Surrogate-model predictions for known or invented materials (not first-principles results):

* monoclinic (NH4)2Cu(C2O4)2 (#14): ML-r2SCAN+rVV10 predicted band gap 1.72 eV
* amorphous As29Ge28P15Se28: ML-r2SCAN (remark: a learned potential made the glass) static dielectric constant 16.0